Machine-learning estimates for known or invented materials (not first-principles results):

[ML-r2SCAN with spin–orbit coupling] FrNa(NO3)2 (C2/m): r2SCAN+SOC band gap = 3.9 eV
[ML-r2SCAN with spin–orbit coupling] ZnCr3O8 (P21212): r2SCAN+SOC band gap = 1.3 eV
[ML-r2SCAN with spin–orbit coupling] Pb6H16Cl4N2O4Ir (No. 2): r2SCAN+SOC band gap = 1.3 eV
[ML-r2SCAN with spin–orbit coupling] H19C20N5O4 (No. 11): r2SCAN+SOC band gap = 1.8 eV
[ML-r2SCAN with spin–orbit coupling] GdAgOS (No. 54): r2SCAN+SOC band gap = 2.3 eV
[ML-r2SCAN with spin–orbit coupling] AsIrTe (P213): r2SCAN+SOC band gap = 0.9 eV
[ML-r2SCAN with spin–orbit coupling] C2H5BrN6PbS (No. 14): r2SCAN+SOC band gap = 3.1 eV
[ML-r2SCAN with spin–orbit coupling] K2RbBiBr6 (No. 14): r2SCAN+SOC band gap = 3.0 eV
[ML-r2SCAN with spin–orbit coupling] CaSiTe3 (No. 62): r2SCAN+SOC band gap = 0.5 eV
[ML-r2SCAN with spin–orbit coupling] CaYAgSO2 (No. 166): r2SCAN+SOC band gap = 2.1 eV
[ML-r2SCAN with spin–orbit coupling] C6H6CdISO3 (No. 2): r2SCAN+SOC band gap = 3.0 eV
[ML-r2SCAN with spin–orbit coupling] RbCs(NO3)2 (No. 15): r2SCAN+SOC band gap = 3.8 eV
[ML-r2SCAN with spin–orbit coupling] Cs9Rb2ZrCd6I4Br23 (I4/mmm): r2SCAN+SOC band gap = 1.9 eV
[ML-r2SCAN with spin–orbit coupling] SnH3PoCl3 (No. 118): r2SCAN+SOC band gap = 1.3 eV
[ML-r2SCAN with spin–orbit coupling] Mg3Sb14 (No. 14): r2SCAN+SOC band gap = 0.5 eV
[ML-r2SCAN with spin–orbit coupling] SrBeSbF (No. 129): r2SCAN+SOC band gap = 0.6 eV
[ML-r2SCAN with spin–orbit coupling] Ti3Sb6Pb6S20 (No. 156): r2SCAN+SOC band gap = 0.6 eV
[ML-r2SCAN with spin–orbit coupling] Ca2SiSe8O28 (No. 14): r2SCAN+SOC band gap = 3.4 eV
[ML-r2SCAN with spin–orbit coupling] TaH6C2O2Br3 (No. 2): r2SCAN+SOC band gap = 2.7 eV
[ML-r2SCAN with spin–orbit coupling] KLuGeS4 (P21): r2SCAN+SOC band gap = 2.9 eV
[ML-r2SCAN with spin–orbit coupling] Pd2C3 (No. 5): r2SCAN+SOC band gap = 0.4 eV
[ML-r2SCAN with spin–orbit coupling] Mg2Si2TeO5 (No. 31): r2SCAN+SOC band gap = 3.4 eV
[ML-r2SCAN with spin–orbit coupling] Na2ThTe3 (No. 12): r2SCAN+SOC band gap = 1.9 eV
[ML-r2SCAN with spin–orbit coupling] Sr2Np6CS3N5O4 (No. 6): r2SCAN+SOC band gap = 0.3 eV
[ML-r2SCAN with spin–orbit coupling] C12H12Cl4N2Pt (No. 2): r2SCAN+SOC band gap = 1.6 eV
[ML-r2SCAN with spin–orbit coupling] Np2CuScSe5 (Cmc21): r2SCAN+SOC band gap = 0.4 eV
[ML-r2SCAN with spin–orbit coupling] KGeO(AsO4) (Pna21): r2SCAN+SOC band gap = 3.4 eV
[ML-r2SCAN with spin–orbit coupling] Cs3La3Cr12O32 (No. 164): r2SCAN+SOC band gap = 1.0 eV
[ML-r2SCAN with spin–orbit coupling] K2TlRhF6 (Fm-3m): r2SCAN+SOC band gap = 2.4 eV
[ML-r2SCAN with spin–orbit coupling] CaPtF6 (No. 12): r2SCAN+SOC band gap = 2.9 eV
[ML-r2SCAN with spin–orbit coupling] Na4CrIr3Se4S4 (No. 64): r2SCAN+SOC band gap = 0.8 eV
[ML-r2SCAN with spin–orbit coupling] Cs2Cr4S13 (No. 14): r2SCAN+SOC band gap = 1.3 eV